| Crystal | Space group | Method | Mean electron effective mass [m_e] |
|---|---|---|---|
| AgPuP2O8 | No. 2 | ML-r²SCAN | 12.8 |
| LaSc2InO6 | P63mc | ML-r²SCAN+U | 0.59 |
| CdBaAsH | No. 129 | ML-r²SCAN+rVV10 | 0.256 |
| Zn2MoO5 | Pnnm | ML-r²SCAN | 2.74 |
| CsNaBaBr4 | P21/m | ML-r²SCAN+rVV10 | 0.44 |
| cesium vanadium telluride Cs3V2Te4 | No. 62 | ML-r²SCAN+rVV10 | 9.1 |
| Cu2Fe3Al3B4O17 | No. 4 | ML-r²SCAN+U | 18.6 |
| C8H7BaNO5 | No. 2 | ML-r²SCAN+rVV10 | 7.2 |
| titanium manganese mercury fluoride Ti2MnHgF12 | No. 225 | ML-r²SCAN+U | 1.95 |
| C9H13N3O3 | P-1 | ML-r²SCAN+rVV10 | 6.8 |
| Ca2CdIrS6 | R-3 | ML-r²SCAN | 1.29 |
| rubidium indium bromide RbInBr3 | No. 147 | ML-r²SCAN+rVV10 | 0.71 |
| bismuth niobium oxide BiNb2O7 | No. 1 | ML-r²SCAN | 1.68 |
| Na4Ta4Se3S9 | Pbam | ML-r²SCAN | 1.26 |
| RbBrF2 | No. 12 | ML-r²SCAN+rVV10 | 1.45 |
| Th8K2Te17O12 | No. 198 | ML-r²SCAN | 1.68 |
| Pd2BiYNa2F12 | No. 4 | ML-r²SCAN | 18.4 |
| H10Rh2Se6S9Br4 | No. 2 | ML-r²SCAN+rVV10 | 1.69 |
| rubidium gallium bromide RbGa2Br8 | No. 2 | ML-r²SCAN+U+rVV10 | 8.7 |
| ScNb3GaFe3F23 | P-1 | ML-r²SCAN+U | 24.1 |
| In2ZnGeN4 | No. 33 | ML-r²SCAN | 0.117 |
| Nb2SiS10 | No. 18 | ML-r²SCAN+rVV10 | 2.02 |
| barium dysprosium plutonium oxide Ba3Dy2PuO9 | No. 164 | ML-r²SCAN | 25.7 |
| V2SiSe5 | P21212 | ML-r²SCAN | 3.9 |